{"compound": "Ta6Ga3N", "space_group": "R3", "system": "(12-38) surface", "method": "ML-DFT (r2SCAN)", "surface energy [J/m²]": 2.4}